Please note that all values here are machine-learned estimates of the indicated method's results, not actual calculations or measurements. Some random noise has been added.

In ML-estimated HSE06 hybrid DFT, the binding energy (positive if they attract) (between neutral defects) associated with the Br-Ta pair (Br_S–Ta_W) in 2H-tungsten disulphide (P63/mmc) is about 1.5 eV.
As for the O_i defect bound to the vacancy-dopant cluster Sb2V in silicon-I (remark: all defects neutral), the interstitial-to-cluster binding energy with ML-estimated HSE06 hybrid DFT comes out at 2.10 eV.
The short answer is that the ML-estimated HSE06 hybrid DFT interstitial trapping energy (energy before capture minus energy after, neutral charge states throughout) for the iron interstitial added to the vacancy-dopant cluster As3V in silicon (Si) is 2.2 eV.
As for an interstitial boron atom at the junction of Tl and Si(001) (remark: an idealized interface), the minimum segregation energy (interface minus semiconductor interior, at the most favourable site) with ML-estimated r2SCAN meta-GGA comes out at -3.0 eV.
The ML-estimated HSE06 hybrid DFT prediction for the pairing energy for neutral pair from neutral constituents (positive if bound) of a complex of substitutional Cr and interstitial Zr in silicon is about 2.4 eV.
